Compound & Space group & Method & Specific surface energy [J/m^2] \\
\hline
NbMo$_2$Tc$_3$(01$\bar{1}$2) surface & P$\bar{3}$m1, No. 164 & ML-r2SCAN+rVV10 & 3.19 \\